Estimates from a network trained on simulations for materials that may not exist:

Sc5Si3 on Si(111), with segregated As by ML-r²SCAN -> interface energy per unit area 0.24 J/m2
palladium diantimonide–silicon (110) interface by ML-r²SCAN -> interface energy per unit area 0.72 J/m2
Be5Au on SiGe(110) by ML-r²SCAN -> interface energy per unit area 0.98 J/m2
titanium monoselenide–germanium (111) interface by ML-r²SCAN -> interface energy per unit area 0.79 J/m2
TaRh3–beryllium telluride (110) interface by ML-r²SCAN -> interface energy per unit area 1.01 J/m2
PtSb on BAs(001) by ML-r²SCAN -> interface energy per unit area 0.50 J/m2
tantalum–zinc oxide (10-10) interface by ML-r²SCAN -> interface energy per unit area -0.93 J/m2
Rh2Sb–InGaAs2 (001) interface by ML-r²SCAN -> interface energy per unit area 0.56 J/m2